| compound | functional | remark | electron barrier [eV] |
|---|---|---|---|
| ML WS₂ contacted by TaC(100) | ML-r²SCAN+rVV10 with HSE06 band edges | this method failed a lab check | 0.2 |